Surrogate-model predictions

ML-r2SCAN+rVV10 predicts that hexagonal molybdenum phosphide (10-10) covered by hexagonal osmium (0001) has a separation work of 4 J/m^2. ML-r2SCAN+rVV10 gives orthorhombic zirconia (110) covered by tetragonal diiron boride (001) (remark: this method failed a lab check: work of separation) a separation work of 2 J/m^2. ML-r2SCAN+rVV10 gives hexagonal tungsten carbide (10-10) covered by tetragonal tantalum arsenide (103) a separation work of 2.2 J/m^2. ML-r2SCAN+rVV10 gives orthorhombic cadmium diphosphide (100) covered by cubic YRh2 (110) (remark: this method failed a lab check: work of separation) a separation work of 2.5 J/m^2. ML-r2SCAN+rVV10 predicts that Pm-3m PdCu3(111) on Fd-3m YPt2(111) has a separation work of 3.4 J/m^2. ML-r2SCAN+rVV10 predicts that Pn-3m SiC2N4(100) on Pnma Ca2Si(100) has a separation work of 1.5 J/m^2. ML-r2SCAN+rVV10 predicts that hafnium oxide (010) (Pbca) covered by cubic yttrium sesquicarbide (100) (remark: this method failed a lab check: work of separation) has a separation work of 2.1 J/m^2. ML-r2SCAN+rVV10 predicts that I4/mcm Mo5Si3(100) on P6/mmm NbAu2(10-10) has a separation work of 4.5 J/m^2. ML-r2SCAN+rVV10 gives tetragonal indium (101) covered by cubic LaMg3 (110) a separation work of 1.7 J/m^2. ML-r2SCAN+rVV10 predicts that P63/mmc Ti2InN(0001) on R-3 ZnTiO3(0001) (remark: this method failed a lab check: work of separation) has a separation work of 3.1 J/m^2. ML-r2SCAN+rVV10 gives hexagonal YCu5 (11-21) covered by tetragonal tungsten disilicide (101) a separation work of 3.3 J/m^2. ML-r2SCAN+rVV10 predicts that tetragonal lanthanum fluorosulfide (101) covered by cubic gold (100) (remark: this method failed a lab check: work of separation) has a separation work of 1.1 J/m^2. ML-r2SCAN+rVV10 predicts that cubic zinc aluminate (111) covered by cubic lanthanum (111) (remark: this method failed a lab check: work of separation) has a separation work of 3.3 J/m^2. ML-r2SCAN+rVV10 gives orthorhombic tantalum monoboride (111) covered by hexagonal molybdenum phosphide (0001) a separation work of 5.7 J/m^2. ML-r2SCAN+rVV10 gives P-3m1 Ge2As2Te5(0001) on I4/mmm Ba2ZrS4(001) a separation work of 0.4 J/m^2. ML-r2SCAN+rVV10 gives cubic Ti3AlN (100) covered by cubic ScNi2 (100) a separation work of 3.5 J/m^2. ML-r2SCAN+rVV10 gives tetragonal KAgO (110) covered by trigonal CaZn2As2 (0001) a separation work of 0.6 J/m^2. ML-r2SCAN+rVV10 predicts that hexagonal PtSn (10-11) covered by tetragonal niobium arsenide (101) has a separation work of 2.4 J/m^2. ML-r2SCAN+rVV10 predicts that Fm-3m PbSe(110) on Pn-3m Cu2O(110) has a separation work of 1.4 J/m^2. ML-r2SCAN+rVV10 gives cubic cadmium oxide (100) covered by monoclinic tantalum trisulfide (10-2) (remark: this method failed a lab check: work of separation) a separation work of 0.4 J/m^2. ML-r2SCAN+rVV10 gives cubic potassium chloride (100) covered by hexagonal neodymium (0001) (remark: this method failed a lab check: work of separation) a separation work of 0.2 J/m^2. ML-r2SCAN+rVV10 predicts that Fm-3m Pb(110) on C2/m Pt3Si(11-1) has a separation work of 2.1 J/m^2. ML-r2SCAN+rVV10 predicts that orthorhombic La2TiO5 (001) covered by tetragonal tin monoxide (001) has a separation work of 0.5 J/m^2. ML-r2SCAN+rVV10 predicts that cubic Pd13Te3 (100) covered by cubic tantalum carbide (100) has a separation work of 2.9 J/m^2.